Machine-learning estimates for real and hypothetical materials (not calculations).

With ML-r2SCAN, we obtain for Ca3Pd3Ge (Cmcm) a ħω_p of 3.2 eV. Calculations on PdAg2 (P-3m1) with ML-r2SCAN yield a ħω_p of 7.2 eV. With ML-r2SCAN, we obtain for TiReAl2 (Fm-3m) a ħω_p of 5.2 eV. Calculations on VNbFePt (Pmmm) with ML-r2SCAN yield a ħω_p of 4.7 eV. With ML-r2SCAN, we obtain for LaIr2Zn5 (Immm) a ħω_p of 4.5 eV. With ML-r2SCAN, we obtain for La2MgCo2 (C2/m) a ħω_p of 1.6 eV. With ML-r²SCAN+rVV10, we obtain for Te9P4Pt6Rh3 (Cmmm) a ħω_p of 2.3 eV. Calculations on Ta3FeCo3Cu2As3 (I-42m) with ML-r2SCAN yield a ħω_p of 1.9 eV. With ML-r2SCAN, we obtain for Sc11Ag4Cu9 (Cmmm) a ħω_p of 3.6 eV. With ML-r²SCAN+rVV10, from the Fermi surface, we obtain for La12Ir6Sn (Im-3) an average plasma frequency of 1.9 eV. With ML-r2SCAN, we obtain for BaSrMg4GaSi2Ge (I4mm) a ħω_p of 2.8 eV. With ML-r2SCAN, we obtain for FeAuZnAl (F-43m) a ħω_p of 4.3 eV.